formula & symmetry & theory & electrical resistivity at 300 K [μΩ-cm] \\
\hline
cubic Ca3Ir4Al4 & I-43m & ML-PBEsol + spin-orbit coupling & 85 \\
cubic Ir3Sb & Pm-3m & ML-DFT-PBEsol & 31.2 \\
tetragonal YAu2Si2 & I4/mmm & ML-PBEsol + spin-orbit coupling & 18.3 \\
orthorhombic Y6MgInAg12Ru3 & Pmmm & ML-DFT-PBEsol & 27.2 \\
orthorhombic Y4V2CuSi10H & Pmn21 & ML-DFT-r2SCAN & 51 \\
HoCuSb2 & P4/nmm & ML-DFT-r2SCAN & 21.3 \\
Sc4Se3Te & Cmmm & ML-DFT-r2SCAN & 66 \\
tetragonal Ca3Ga3Ge3O14 & P42/mnm & ML-DFT-r2SCAN & 89 \\
orthorhombic FeCoAl3 & Cmmm & ML-DFT-r2SCAN & 30.2 \\
hexagonal VC6 & P63/mmc & ML-DFT-r2SCAN & 17.3 \\
trigonal Ti2Ga3N & P-3m1 & ML-DFT-r2SCAN & 37.8 \\
monoclinic Pd4PtBi & C2/m & ML-DFT-PBEsol & 16.6 \\
rhombohedral Y2CuAl3 & R-3m & ML-DFT-r2SCAN & 22.8 \\
RuRhPt2 & I-4m2 & ML-PBEsol + spin-orbit coupling & 14.3 \\
monoclinic Ni3Cu & C2/m & ML-DFT-r2SCAN & 2.78 \\
rhombohedral La2YCo9P7 & R3m & ML-DFT-r2SCAN & 65 \\
cubic CaAuAs & F-43m & ML-PBEsol + spin-orbit coupling & 52 \\
hexagonal SnRu3B2 & P6/mmm & ML-DFT-PBEsol & 24.5 \\
monoclinic Zr5TiSi6 & C2/m & ML-DFT-r2SCAN & 20.9 \\
cubic HfNiBi & F-43m & ML-PBEsol + spin-orbit coupling & 45.3 \\
rhombohedral ScTi2C2 & R-3m & ML-DFT-r2SCAN & 27.1 \\
monoclinic Ba2ZnSi2 & C2/m & ML-DFT-PBEsol & 125 \\
orthorhombic Pt3Ge & Pmmn & ML-DFT-r2SCAN & 28.7 \\
orthorhombic Ba3Mg2Si2 & Immm & ML-DFT-r2SCAN & 124 \\